ML estimates for materials that may not exist.

Q: What does ML-r2SCAN+rVV10 give for the (0001) surface of HgC2I2 (space group P-3m1)?
A: The surface energy γ is 0.12 J m⁻².